La$_{6}$BiSe$_{5}$ in C2/m by ML-r2SCAN+rVV10 => plasma energy ħω_p 3.79 eV
Ti$_{2}$ZnMo$_{4}$Rh$_{8}$ in P2 by ML-DFT (r2SCAN) => plasma energy ħω_p 3.79 eV
Mg2CuGe2 in C2/m by ML-r2SCAN, from the Fermi surface => mean intraband plasma frequency 4.88 eV
Ca3In2Zn3 in Cmcm by ML-DFT (r2SCAN) => plasma energy ħω_p 3.52 eV
La$_{2}$NiYP$_{2}$ in P$\bar{6}$m2 by ML-DFT (r2SCAN) => plasma energy ħω_p 2.42 eV
Y$_{2}$Pd$_{9}$Cu in P4/mmm by ML-DFT (r2SCAN) => plasma energy ħω_p 3.64 eV
Ca$_{4}$IrSi$_{2}$ in C2/m by ML-DFT (r2SCAN) => plasma energy ħω_p 2.58 eV
TiNbSi in I4/mmm by ML-DFT (r2SCAN) => plasma energy ħω_p 4.00 eV
Sc$_{3}$Mn in Cmcm by ML-DFT (r2SCAN) => plasma energy ħω_p 1.76 eV
PdMo6Te6 in C2 by ML-r2SCAN+rVV10 => plasma energy ħω_p 1.10 eV
Nb$_{4}$Se$_{6}$F$_{19}$ in I23 by ML-r2SCAN+U => plasma energy ħω_p 0.74 eV
Ca$_{2}$Pt$_{3}$AuIn$_{2}$ in P3m1 by ML-DFT (r2SCAN) => plasma energy ħω_p 5.14 eV
SrNiPtGe2 in I-4m2 by ML-r2SCAN, from the Fermi surface => mean intraband plasma frequency 5.00 eV
Sr$_{3}$CoFe$_{2}$O$_{9}$ in P$\bar{3}$m1 by ML-r2SCAN+U => plasma energy ħω_p 2.20 eV
Nb$_{5}$Ru$_{6}$Sn in Immm by ML-DFT (r2SCAN) => plasma energy ħω_p 2.96 eV
La$_{6}$Mg$_{6}$Cr$_{2}$SbPt$_{3}$ in P3m1 by ML-DFT (r2SCAN) => plasma energy ħω_p 1.91 eV
Sr$_{4}$TeSI$_{2}$ in P2/m by ML-r2SCAN+rVV10 => plasma energy ħω_p 2.71 eV
Ca3Pd3Mg2 in Cmcm by ML-DFT (r2SCAN) => plasma energy ħω_p 3.72 eV
Hf2IrPd in P2 by ML-DFT (r2SCAN) => plasma energy ħω_p 2.96 eV
MgSc2GaPd2Rh in Amm2 by ML-DFT (r2SCAN) => plasma energy ħω_p 4.13 eV
NiPt2Si6 in Immm by ML-DFT (r2SCAN) => unscreened plasma frequency ω$_{p}$ from the r²SCAN functional 4.90 eV
CeReH$_{9}$ in P6$_{3}$/mmc by ML-DFT (r2SCAN) => plasma energy ħω_p 0.94 eV
Y$_{3}$Mg$_{20}$In$_{2}$Ag$_{15}$ in P4/mmm by ML-DFT (r2SCAN) => plasma energy ħω_p 4.94 eV
Cr3Co3Ni3P13 in P2/m by ML-DFT (r2SCAN) => plasma energy ħω_p 1.86 eV